Machine-learning estimates, not calculations

ML-predicted HSE06 gives the carbon–cobalt complex (C$_{\mathrm{i}}$–Co$_{\mathrm{i}}$) in diamond cubic silicon (Fd$\bar{3}$m, no. 227) an E$_{bind}$ for C$_{\mathrm{i}}^{0}$ + Co$_{\mathrm{i}}^{+1}$ → (C$_{\mathrm{i}}$-Co$_{\mathrm{i}}$)$^{+1}$ (energy released on pairing) of 0.99 eV.
ML-estimated HSE06 gives Sn on C's site next to interstitial C in 4H-SiC (P63mc) an E$_{bind}$ for E$_{F}$ at the CBM (energy released on pairing) of 0.53 eV.
surrogate HSE06 gives As on La's site next to In on La's site in hexagonal La2O3 (P-3m1) an E$_{bind}$ for As$_{\mathrm{La}}^{-4}$ + In$_{\mathrm{La}}^{-2}$ → (As$_{\mathrm{La}}$-In$_{\mathrm{La}}$)$^{-6}$ (energy released on pairing) of -0.36 eV.
ML-predicted HSE06 gives Hf on B's site next to interstitial Li in h-BN (P63/mmc) an E$_{bind}$ for Hf$_{\mathrm{B}}^{-1}$ + Li$_{\mathrm{i}}^{0}$ → (Hf$_{\mathrm{B}}$-Li$_{\mathrm{i}}$)$^{-1}$ (energy released on pairing) of 2.18 eV.